Properties predicted by machine learning for known or invented materials (not first-principles results)

Cu3Se2 on InP(110)
functional: ML-r²SCAN
interface energy E_int: 0.31 J/m²

CdZnTe₂ (110)/GdSi₂ interface
functional: ML-r²SCAN
interface energy E_int: -0.32 J/m²

3C-SiC (110)/Sc₃CoC₄ interface
functional: ML-r²SCAN
interface energy E_int: 1.86 J/m²

AlN (10-10)/VSi₂ interface
functional: ML-r²SCAN
interface energy E_int: 2.69 J/m²

AlN (10-10)/Ni₂Si interface
functional: ML-r²SCAN
interface energy E_int: 2.38 J/m²

GaSb (100)/MgIn interface
functional: ML-r²SCAN
interface energy E_int: 0.27 J/m²

AlGaSb₂ (001)/Cd interface
functional: ML-r²SCAN
interface energy E_int: 0.44 J/m²

6H-SiC (0001)/MoNi₄ interface
functional: ML-r²SCAN
interface energy E_int: 1.22 J/m²